Estimates, from a fitted model

# ML-estimated lattice thermal conductivity [W/(m K)]; ML-estimated melting point [K]
S3 Se3 Sr4 Ti1, 1.08 1564
Al2 Ba1 Ge1 S6, 1.77 1323
As6 Ge2 Zn3 Zr1, 4.45 1184
Ba5Al2Sb6, 0.79 1395
Al2 As6 Be5, 14.9 1520
Pd₀.₈₈₆Fe₀.₉₅Al₀.₀₆₅₆Si₀.₀₉₈₄, 3.43 1450
Ag1 Pr1 S2, 1.11 1533
Im-3 FeAs3, 8.2 1190
Ag1 Eu2 Mn2 Sb3, 1.19 1266
Cd1 Ge1 Rb2 Te4, 0.50 954
Li6 Sb1 Sn1, 1.48 1168
Co11 Ho1 Ti1, 6.9 1534
Ca5Al1.9Ga0.1Sb6, 1.27 1381
Ag1 Al2, 3.61 936
Nb0.85IrSb0.75Sn0.25, 4.27 1809
Rb4ZnSnHg10Sb10, 0.322 671